# Approximate values from a learned model for known or invented materials

When VSe9 (vanadium selenide) (I-4) is calculated with ML-hybrid DFT (HSE06), the predicted band gap is 1.62 eV.
We ran ML-hybrid DFT (HSE06) on SrSeO3 (P21/m) and found that its predicted band gap is 5.25 eV.
We ran ML-hybrid DFT (HSE06) on Cu4SiAg4S6 (P63/mmc) and found that its predicted band gap is 1.55 eV.
We ran ML-hybrid DFT (HSE06) on BaAg3Au6 intermetallic (Cmmm) and found that its predicted band gap is 0.00 eV.